Output of a DFT surrogate (not calculations):

Calculations on MgZnNi3 in C2/m with ML-r²SCAN yield a daylight through a 10 nm film of 30.0 %.
With ML-r²SCAN, we obtain for Na5IO6 in C2/m (at 300 K) a median free path (heat carriers) of 16.3 nm.
With ML-r²SCAN and HSE06, we obtain for Ba3NiNb2O9 (barium nickel niobate) in P63/mmc a birefringence of 0.049.
Calculations on Mg5Al18FeCo2Rh3 in P-3c1 with ML-r²SCAN yield an interband ε2 (2 eV) of 23.5.
Calculations on PbBiVO2(VO4) in P3m1 with ML-r²SCAN+U+rVV10 yield a lead of parallel spins over the best other order of -1 meV per magnetic atom.
Calculations on Na2SrGeS4 in Fmm2 with ML-r²SCAN shifted to the HSE06 gap yield an efficiency of an ideal solar cell 0.5 μm thick by direct absorption of 0.0 %.
With ML-r²SCAN+U, we obtain for Sr2CaNb2FeO9 in Pnnm a predicted least direct gap slope with log volume of 4.65 eV.
Calculations on Ba5As4 in Cmce with ML-r²SCAN+rVV10 yield a predicted gap slope with log volume of 1.57 eV.